These calculated values have been blurred a little, so none is exact

[approximate HSE06] α-quartz SiO2, one C atom in place of a host Si atom directly beside one C atom in place of a host Si atom (remark: the host may rearrange around C_Si–C_Si(-1)): energy gain upon C_Si(0) + C_Si(0) + e⁻ → C_Si–C_Si(-1) = 1.23 eV
[approximate HSE06] polar orthorhombic HfO2, Sc on Hf's site next to Y on Hf's site: binding energy evaluated at mid-gap = -0.32 eV
[approximate HSE06] 3C-SiC, N on C's site next to O on C's site: binding energy (positive if they attract) (Fermi level at the valence band's top) = -0.84 eV
[approximate HSE06] wurtzite GaN (P63mc), As on N's site next to a vacancy of Ga (remark: As_N–v_Ga can rearrange into a lower defect): fixed-charge binding energy for As_N(0) + v_Ga(-1) → As_N–v_Ga(-1) = 3.07 eV